ML-r2SCAN gives amorphous Si55Sr32Mg13 oxynitride with 14% N (remark: a learned potential made the glass) an estimated band gap (tail states included) of 3.55 eV. ML-r2SCAN+rVV10 with HSE06 band edges predicts that C incorporated on the As sublattice in magnesium cadmium tin arsenide MgCdSn2As4 (I-4, no. 82) (remark: further charges may be stable) has an acceptor level (0/−1) above E_v of 0.00 eV. ML-r2SCAN gives Ho3ScS6 (Cmc21) (at 300 K) a monoisotopic lattice thermal conductivity of 2.77 W/m·K. an ML model of a learned potential gives amorphous Ir80Si20 oxide a volumetric mass density of 4.68 g/cm3. ML-DD-r2SCANH with spin-orbit coupling gives CuIn3Sn2S2 (I212121) an estimated VBM–CBM gap of 0.28 eV. ML-RPBE gives an intermetallic YFe2Cu6Zr4(001) slab (Immm, no. 71) a RPBE-calculated oxygen adsorption energy ΔE_O* of -2.28 eV. ML-r2SCAN gives a neutral As vacancy in Y6IrAs2 (P-62m) (As-rich) an E_form of 4.22 eV. ML-r2SCAN gives V4TiNi (P3m1) an estimated VBM–CBM gap of 0.00 eV. ML-r2SCAN gives the magnesium titanium selenide Mg3TiSe5 (I-4, no. 82) (at 300 kelvin) a monoisotopic lattice thermal conductivity of 3.7 W/m·K. ML-r2SCAN on a learned potential's paths gives Ge migration by the interstitial mechanism in GeTiO3 (R-3) (charge: 2, path: the easiest) a migration barrier E_m of 0.86 eV. ML-r2SCAN gives intermetallic CuRh (Pm-3m, no. 221) an electrical resistivity at 300 K of 6.9 uOhm cm. ML-HSE06 predicts that Y6Te5 (C2/m) has an estimated VBM–CBM gap of 0.00 eV. ML-r2SCAN predicts that the (311) surface of Mg6Sb2N (Fm-3m) has a γ_surf of 0.57 J/m². ML-r2SCAN+rVV10 with HSE06 band edges predicts that Fm-3m Rh(110) on Pnma YCuS2(100) (remark: this method failed a lab check) has a Schottky barrier to the conduction band of 1.23 eV. ML-r2SCAN predicts that the ScIr–In2AsP(110) interface has an interfacial energy per unit area (γ_int) of 0.30 J/m². ML-r2SCAN+U gives the calcium aluminum vanadium oxide Ca2AlVO5 (Cm, no. 8) a G-modulus of 71 GPa. ML-r2SCAN predicts that the lithium palladium arsenide Li6Pd5As (P-62m, no. 189) has a ΔH_f of -0.49 eV atom⁻¹. ML-r2SCAN predicts that intermetallic CaZn (Cmcm, no. 63) has an electrical resistivity at 300 K of 18.4 uOhm cm. ML-r2SCAN+rVV10 gives Cmce Ga(001) on P63/mmc Cd(0001) (remark: this method failed a lab check) an ideal work of separation of 1.04 J/m². ML-HSE06 predicts that the lithium silver uranium sulfide Li2AgUS4 (P2/m, no. 10) has an estimated VBM–CBM gap of 1.20 eV. ML-r2SCAN+rVV10 predicts that LiRhO2(10-14) (R-3m) on ThNiSn(110) (F-43m) (remark: this method failed a lab check) has an ideal work of separation of 2.65 J/m². ML-r2SCAN predicts that a neutral O vacancy in Sr2YTaO6 (I4/m) (O-rich) has an E_form of 7.09 eV. ML-r2SCAN predicts that a (130)-oriented surface of scandium hafnium zirconium nitride ScHf2ZrN5 (Cmcm, no. 63) has a γ_surf of 1.70 J/m². ML-r2SCAN predicts that Fr2NaTl6AsRu2F18 (P-1, no. 2) has a CBM effective mass of 6.1 mₑ.